Rough figures, taken from calculations and perturbed at random.

Applied to the WSTe/MoS₂ vdW heterojunction, approximate r²SCAN+rVV10 with HSE06 band edges gives the conduction band offset of the top layer with respect to the bottom layer as 1.03 eV.
For reference, the approximate r²SCAN+rVV10 with HSE06 band edges conduction band offset of the top layer with respect to the bottom layer for the Bi₂Te₂S/PdS₂ vdW heterojunction is about -1.18 eV.
System: the ZnPS₃/PtSSe vdW heterojunction; functional: approximate r²SCAN+rVV10 with HSE06 band edges; conduction band offset of the top layer with respect to the bottom layer: about 0.11 eV.
The table lists the approximate r²SCAN+rVV10 with HSE06 band edges conduction band offset of the top layer with respect to the bottom layer for Bi2Te3 on Sb2Te3 as -0.3 eV.
Note on the InOCl/HfS₂ vdW heterojunction: conduction band offset of the top layer with respect to the bottom layer with approximate r²SCAN+rVV10 with HSE06 band edges is 0.17 eV.
For the ZnPS₃/WSi₂N₄ vdW heterojunction, we find the approximate r²SCAN+rVV10 with HSE06 band edges conduction band offset of the top layer with respect to the bottom layer to be about -0.46 eV.
According to approximate r²SCAN+rVV10 with HSE06 band edges, the conduction band offset of the top layer with respect to the bottom layer for the BiTeI/BiTeCl vdW heterojunction equals -0.17 eV.
In approximate r²SCAN+rVV10 with HSE06 band edges, the conduction band offset of the top layer with respect to the bottom layer associated with HfS2 on MoSSe is -1.1 eV.
For the InSe/Mo₀.₅W₀.₅S₂ vdW heterojunction, approximate r²SCAN+rVV10 with HSE06 band edges gives the conduction band offset of the top layer with respect to the bottom layer as -0.1 eV.
In this work, the conduction band offset of the top layer with respect to the bottom layer for the PbO/HfS₃ vdW heterojunction at the approximate r²SCAN+rVV10 with HSE06 band edges level is about 2.6 eV.
If approximate r²SCAN+rVV10 with HSE06 band edges is used for the WSe₂/ZrSeS vdW heterojunction, the resulting conduction band offset of the top layer with respect to the bottom layer is about 1.5 eV.
Property: conduction band offset of the top layer with respect to the bottom layer; system: InOCl on CdPSe3; approximate r²SCAN+rVV10 with HSE06 band edges value: -0.5 eV.
The conduction band offset of the top layer with respect to the bottom layer that approximate r²SCAN+rVV10 with HSE06 band edges assigns to BiTeBr on WSe2 (remark: unreliable, as it has next to no gap) is -1.8 eV.
The approximate r²SCAN+rVV10 with HSE06 band edges number for the conduction band offset of the top layer with respect to the bottom layer of the SnSe₂/InSe vdW heterojunction is about -0.54 eV.
With approximate r²SCAN+rVV10 with HSE06 band edges, the conduction band offset of the top layer with respect to the bottom layer for WSTe on PtSTe is about 0.82 eV.
The predicted conduction band offset of the top layer with respect to the bottom layer for GaSe on MoSe2, using approximate r²SCAN+rVV10 with HSE06 band edges, is 0.69 eV.
The entry for the MoSi₂N₄/Bi₂Te₂Se vdW heterojunction records the approximate r²SCAN+rVV10 with HSE06 band edges conduction band offset of the top layer with respect to the bottom layer as 1.25 eV.
